Estimated by a model fitted to DFT

ML-r2SCAN+rVV10 gives I4/mcm Co2B(211) on P-3m1 HfS2(0001) (remark: this method failed a lab check: work of separation) an ideal work of separation of 0.9 J m⁻².
ML-r2SCAN+rVV10 gives R-3m ScAlCO (01-12) with a P6₃/mmc NiSb (0001) overlayer (remark: this method failed a lab check: work of separation) an ideal work of separation of 2 J m⁻².
ML-r2SCAN+rVV10 predicts that 6H SiC (0001)B with a P6₃/mmc Ta₄AlC₃ (0001) overlayer (remark: this method failed a lab check: work of separation) has an ideal work of separation of 5.4 J m⁻².
ML-r2SCAN+rVV10 predicts that Immm Na₂PtO₂ (001) with a Fm-3m Co (100) overlayer (remark: this method failed a lab check: work of separation) has an ideal work of separation of 1.1 J m⁻².
ML-r2SCAN+rVV10 gives Fm-3m Fe₃Si (100) with an I4/mcm Ta₂Ni (211) overlayer an ideal work of separation of 5.3 J m⁻².
ML-r2SCAN+rVV10 gives Fm-3m Mg₂Si (111) with a Fm-3m NaF (100) overlayer an ideal work of separation of 0.5 J m⁻².
ML-r2SCAN+rVV10 gives Fd-3m LiGa(110) on P42/mnm SnO2(110) (remark: this method failed a lab check: work of separation) an ideal work of separation of 1.8 J m⁻².
ML-r2SCAN+rVV10 gives Fm-3m NdTe(100) on Pmc21 AlGaN2(010) [wurtzite (10-10)] (remark: this method failed a lab check: work of separation) an ideal work of separation of 1.4 J m⁻².
ML-r2SCAN+rVV10 gives P6₃/mmc MoS₂ (0001) with a P6₃/mmc K₃P (0001) overlayer an ideal work of separation of 0.5 J m⁻².
ML-r2SCAN+rVV10 gives P6/mmm AlB₂ (0001) with a Cmcm YSi (010) overlayer an ideal work of separation of 2.7 J m⁻².
ML-r2SCAN+rVV10 gives I-42d CuGaSe₂ (110) with a F-43m LuNiSb (110) overlayer an ideal work of separation of 1.4 J m⁻².
ML-r2SCAN+rVV10 gives R-3m RbTmS₂ (10-11) with a P4/mbm Hf₃Ge₂ (111) overlayer (remark: this method failed a lab check: work of separation) an ideal work of separation of 1.7 J m⁻².
ML-r2SCAN+rVV10 gives I4/mcm Ta2Ni(110) on P63/mmc Re(0001) an ideal work of separation of 5.7 J m⁻².
ML-r2SCAN+rVV10 predicts that Pnma CaZrO₃ (100) with a P6/mmm LaZn₅ (10-10) overlayer (remark: this method failed a lab check: work of separation) has an ideal work of separation of 1.8 J m⁻².
ML-r2SCAN+rVV10 predicts that Ccce AuSn₄ (001) with a Fm-3m Fe₃Si (111) overlayer has an ideal work of separation of 2.7 J m⁻².
ML-r2SCAN+rVV10 predicts that P63/mmc Lu(10-11) on Pm-3m RuAl(111) has an ideal work of separation of 4.7 J m⁻².
ML-r2SCAN+rVV10 gives P6/mmm NdGa2(10-11) on P4/mmm NbIr(110) an ideal work of separation of 3.7 J m⁻².
ML-r2SCAN+rVV10 gives Fm-3m Ir₂P (110) with a Pm-3m TbZn (100) overlayer an ideal work of separation of 4.2 J m⁻².
ML-r2SCAN+rVV10 predicts that R-3m TlSbTe₂ (01-12) with a Pnnm RuSb₂ (010) overlayer has an ideal work of separation of 0.7 J m⁻².
ML-r2SCAN+rVV10 predicts that P6/mmm NbB₂ (11-20) with a P6₃/mmc NiSb (10-11) overlayer has an ideal work of separation of 3.5 J m⁻².
ML-r2SCAN+rVV10 gives Fm-3m Au (100) with a Fm-3m Al (100) overlayer an ideal work of separation of 3.1 J m⁻².
ML-r2SCAN+rVV10 gives Fm-3m CdO (100) with a P-1 Fe₃Al₂Si₃ (001) overlayer an ideal work of separation of 2.1 J m⁻².
ML-r2SCAN+rVV10 gives I-42d CuInSe₂ (110) with a R-3m Ba₃V₂O₈ (01-12) overlayer an ideal work of separation of 0.8 J m⁻².
ML-r2SCAN+rVV10 predicts that Cmcm CaTi₂O₄ (010) with a Fm-3m Co (100) overlayer has an ideal work of separation of 2.7 J m⁻².